Rough figures, taken from calculations and perturbed at random

polar orthorhombic HfO2, C on O's site next to Ta on Hf's site | approximate HSE06 | binding energy at E_F = mid-gap 1.54 eV
wurtzite GaN, complex of P at a N site and Si substituting for Ga | approximate HSE06 | binding energy (Fermi level at the conduction band's bottom) -0.22 eV
rutile GeO2 in P42/mnm, complex of the Al_Ge substitutional defect and one Al atom in place of a host Ge atom at nearest-neighbour separation | approximate HSE06 | transition level below conduction band (-1/-2) 2.71 eV
zinc-blende GaAs, Ga on As's site next to S on As's site | approximate HSE06 | binding energy for E_F pinned at the valence band's top 0.33 eV
silicon, nearest-neighbor pair of interstitial F and Sn on the Si site | approximate HSE06 | binding energy at E_F = the valence band's top 0.01 eV
SiC in P63mc, migration of interstitial phosphorus, 4H, charge -1 | approximate r2SCAN | migration barrier (within the (0 0 1) plane) 1.81 eV
low quartz (SiO2), P on Si's site next to a vacancy of Si | approximate HSE06 (remark: P_Si–v_Si(-1) has rearranged away from the named sites; the host may rearrange around P_Si–v_Si(-1); P_Si–v_Si(-3) may not be converged) | energy of the -1/-3 transition above the valence band top 5.06 eV
Hf0.5Zr0.5O2 in hafnia's polar orthorhombic form, with Hf and Zr in alternate (001) planes, Al on Hf's site next to C on O's site | approximate HSE06 | neutral-state association energy 3.53 eV
monoclinic ZrO2, nearest-neighbour pair of the Sc_Zr substitutional defect and the Ge-on-Zr substitution | approximate HSE06 | ε(-1/-3) above the valence band maximum 4.12 eV
Al2O3, vacancy-mediated Cl_O (V_O partner), q = +3, θ-phase | approximate HSE06 | migration barrier (along [0 1 0]) 2.29 eV
zinc-blende GaP in F-43m, complex of a single Zn atom replacing Ga and the H_i defect at nearest-neighbour separation | approximate HSE06 | ε(0/-2) above the valence band maximum 2.38 eV
wurtzite AlN in P63mc, first-neighbour pair formed by the V_Al defect and the Si-on-Al substitution | approximate HSE06 (remark: v_Al can rearrange into a lower defect) | binding energy (positive if they attract) (Si_Al(+1) + v_Al(+1) → Si_Al–v_Al(+2)) -0.13 eV
bulk 2H-WSe2, V_W-V_W complex | approximate HSE06 (remark: v_W–v_W(-3) may not be converged) | defect-pair binding energy for v_W(-2) + v_W(-1) → v_W–v_W(-3) 1.62 eV